Rough figures, taken from calculations and perturbed at random.

The table lists the approximate HSE06 hybrid DFT Em (3D) for Fe migration by the interstitial mechanism in MgO (Fm-3m, rock-salt, charge 0, unpaired electrons: 2) as 0.63 eV.
Entry for Ti interstitial migration in bulk 2H-S₂W (No. 194, 2+ charge state, unpaired electrons: 2) (remark: r2SCAN's barrier changed by -0.15 eV from the smaller supercell to the larger, so it may not be converged in the cell's size): approximate r2SCAN meta-GGA migration energy in the (0 0 1) plane = about 1.0 eV.
In this work, the migration energy in the (0 0 1) plane for Ag interstitial migration in bulk 2H-MoS₂ (No. 194, 1+ charge state) at the approximate HSE06 hybrid DFT level is about 0.48 eV.
For C interstitial migration in α-quartz GeO₂ (No. 152, 4+ charge state) (remark: r2SCAN's barrier changed by +0.40 eV from the smaller supercell to the larger, so it may not be converged in the cell's size; In r2SCAN a form with the displaced host atom further from the guest, or the host further rearranged, lies up to 0.3 eV below the lowest compact form), approximate HSE06 hybrid DFT gives the Em (3D) as 1.62 eV.
The approximate HSE06 hybrid DFT data give the Em (3D) for K interstitial migration in SeZn (1+ charge state) as 0.81 eV.
Approximate HSE06 hybrid DFT Em along [0 0 1] for Ag migration by the interstitial mechanism in SnO2 (P42/mnm, rutile, charge +1): about 0.17 eV.
Turning to vacancy-mediated Al diffusion on the In sublattice in InP (3- charge state), the approximate r2SCAN meta-GGA Em (3D) amounts to 2.16 eV.
Method: approximate r2SCAN meta-GGA; property: Em along [0 0 1]; structure: Zn interstitial migration in β-N₄Si₃ (No. 176, 2+ charge state) (remark: The lowest form's or the saddle's largest moves, in the smaller cell and then in HSE06, add up to over 0.8 Å, so HSE06's value is less sure); value: 0.50 eV.
In the approximate HSE06 hybrid DFT description of Na interstitial migration in OZn (1+ charge state), the migration energy in the (0 0 1) plane is about 0.90 eV.
Here the Em along [0 0 1] for Ag interstitial migration in polar orthorhombic HfO₂ (No. 29, 1+ charge state) is given by approximate r2SCAN meta-GGA as about 1.1 eV.
The migration energy in the (0 0 1) plane obtained with approximate r2SCAN meta-GGA for Ga interstitial migration in rhombohedral LiO₃Ta (No. 161, 3+ charge state) is 2.30 eV.
The table lists the approximate HSE06 hybrid DFT Em (3D) for Sn interstitial migration in MgO (4+ charge state) as about 3.2 eV.
The Em (3D) for vacancy-mediated Ga diffusion on the Ru sublattice in Ru, according to approximate r2SCAN meta-GGA, is about 2.4 eV.
Turning to vacancy-mediated vanadium diffusion on the Ti sublattice in C54 Si₂Ti (No. 70), the approximate r2SCAN meta-GGA Em along [0 1 1] amounts to 3.94 eV.
[approximate r2SCAN meta-GGA] The Em along [0 1 0] for Ti migration by the interstitial mechanism in YF3 (Pnma, orthorhombic, charge +2, unpaired electrons: 2) is about 1.70 eV.
